To the reader: each result here is what a machine-learned model estimates the named functional would give, not a calculation or measurement. Some random noise has been added.

The table lists the estimated r2SCAN interfacial segregation energy (energy at the preferred interface site, taking the semiconductor interior as zero) for interstitial Zr placed at the YPt3-on-Ge(001) interface (remark: an idealized interface) as -1.6 eV.
In estimated r2SCAN, the interface segregation energy (referenced to the dopant inside the semiconductor, negative if the best interface site attracts it) associated with the PdIn/Ge(001) interface with interstitial Co (remark: an idealized interface) is -1.56 eV.
Property: segregation energy (dopant energy at the best interface site minus that inside the semiconductor); system: an interstitial B atom sitting between the amorphous Y0.6B0.4O1.5 film and the Si(001) surface (remark: an idealized interface; a learned potential made the glass); estimated r2SCAN value: -1.24 eV.
For the Pd_i defect at the CrGe/Si(111) interface (remark: an idealized interface), we find the estimated r2SCAN bulk-to-interface segregation energy to be about -1.0 eV.
Property: interface segregation energy; system: the Zn interstitial in the interfacial region of Yb/Ge(111) (remark: an idealized interface); estimated r2SCAN value: -2.8 eV.
Estimated r2SCAN puts the segregation energy for Sb (arsenic type) on Ge(110) with interstitial Ta at the interface (remark: an idealized interface) at about -2.14 eV.
The interface segregation energy that estimated r2SCAN assigns to an interstitial Zr atom in the interfacial region of TaNi2/Si(111) (remark: an idealized interface) is about -1.6 eV.
With exchange and correlation described by estimated r2SCAN, the segregation energy (negative when the best interface site is more stable than a site inside the semiconductor) for Sb on the Si sublattice at the interface of Si(111) with an overlayer of PtGa2 (remark: an idealized interface) is -1.0 eV.
The entry for a single O interstitial at the buried interface of amorphous Al0.7Ca0.3O1.35-covered SiGe3(001) (remark: an idealized interface; a learned potential made the glass) records the estimated r2SCAN segregation energy per dopant atom as 0.4 eV.
In this work, the best-site segregation energy for P occupying one Si site at the interface that Si(001) forms with Cu (remark: an idealized interface) at the estimated r2SCAN level is -1.1 eV.
The bulk-to-interface segregation energy for amorphous HfTiO4 on Si(001) with a single Hf interstitial at the interface (remark: an idealized interface; a learned potential made the glass), according to estimated r2SCAN, is -3.2 eV.
Evaluating the solute segregation energy (energy with the dopant at its preferred interface site less that with it in the semiconductor) for substitutional B at the boundary between Si(110) and a film of YPt2 (remark: an idealized interface) with estimated r2SCAN gives -0.3 eV.
The bulk-to-interface segregation energy for substitutional Be on the Si site sitting between the GdSi2 film and the Si(001) surface (remark: an idealized interface), according to estimated r2SCAN, is -1.6 eV.
Estimated r2SCAN | Sn at a site normally held by Ge at the boundary between Ge(110) and a film of ZrNi2Ga (relaxed from COD 1522464) (remark: an idealized interface) | minimum segregation energy (interface minus semiconductor interior, at the most favourable site) | about -0.4 eV
The value we adopt for the estimated r2SCAN dopant segregation energy (positive if the dopant prefers the semiconductor interior to every interface site) of a substitutional S atom at the boundary between Ge(001) and a film of LaS (remark: an idealized interface) is -2.1 eV.
